At the ML-r2SCAN level, Sr2MgSn8 (No. 123) shows a cohesive energy of 3.07 eV per atom.
At the ML-r2SCAN level, Hf2VPt9 (No. 139) shows an imaginary part of the interband dielectric function at 0.75 eV of 29.4.
At the ML-r²SCAN+U and HSE06 level, Gd2Mo2O7 (No. 58) shows an electronic contribution to the polarizability of 21.0 Å³ per formula unit.
According to ML-r²SCAN+rVV10, L12 CuAu3(111) on top of HfO2(010) [Pbca], lattice match 3 has a dipole potential step across the interface of 0.28 eV.
At the ML-r²SCAN+rVV10 with HSE06 band edges level, a Cu-on-Al substitution in AlGaAsP (No. 160) (remark: further charges may be stable) shows a (0/−1) CTL below the CBM of 1.60 eV.
At the ML-r²SCAN+rVV10 level, K2PdI2Br4 (I4/mmm) shows a C66 of 5.6 GPa.
According to ML-r2SCAN, Tl3Be2CdF9 (No. 164) has a valence-band hole effective mass within the ab plane of 2.38 m0.
At the ML-r²SCAN+rVV10 level, C14H6K2O18Tb2 (No. 2) (remark: 4f levels left out) shows a pressure derivative of the band gap of -21 meV/GPa.